Neural-network predictions for materials that may not exist

Formula & Functional & Remark & Energy of formation from the elements [eV atom⁻¹] \\
\hline
Co0.8Fe0.07P0.13 glass & ML-r2SCAN & a learned potential made the glass & -0.03 \\
amorphous Sn40Zn36Si18Ga6 oxide & ML-r²SCAN+rVV10 & a learned potential made the glass & -1.95 \\
Al0.22Ag0.15As0.04Se0.59 glass & ML-r²SCAN+rVV10 & a learned potential made the glass & -0.52 \\
Sc0.18Sb0.16Se0.66 glass & ML-r²SCAN+rVV10 & a learned potential made the glass & -0.71 \\
Mo0.42C0.45H0.13 glass (2.004 g/cc) & ML-r²SCAN+rVV10 & a learned potential made the glass & 0.34 \\
Ta0.38C0.41N0.12O0.09 glass (2.547 g/cc) & ML-r²SCAN+rVV10 & a learned potential made the glass & -0.61 \\
Mo0.53Si0.05B0.42 glass & ML-r2SCAN & a learned potential made the glass & -0.11 \\
Hf0.54Y0.4Ta0.06O1.83 glass & ML-r²SCAN+rVV10 & a learned potential made the glass & -3.77 \\
Mn0.51Co0.2B0.15P0.14 glass & ML-r2SCAN & a learned potential made the glass & -0.16 \\
Ta0.45Y0.41La0.14O1.95 glass & ML-r²SCAN+rVV10 & a learned potential made the glass & -3.51 \\
In0.63Ga0.25Al0.12O1.5 glass & ML-r²SCAN+rVV10 & a learned potential made the glass & -2.00 \\
Mg0.62Ti0.34Zr0.04 glass & ML-r2SCAN & a learned potential made the glass & 0.17 \\
Fe0.5Co0.39Y0.11 glass & ML-r2SCAN & a learned potential made the glass & 0.05 \\
Sb0.14Te0.76S0.1 glass & ML-r²SCAN+rVV10 & a learned potential made the glass & 0.06 \\
Ga0.13Ge0.46As0.25Te0.16 glass & ML-r²SCAN+rVV10 & a learned potential made the glass & 0.04 \\
amorphous Ti37Ta27Ge24Si12 oxide & ML-r²SCAN+rVV10 & a learned potential made the glass & -2.79 \\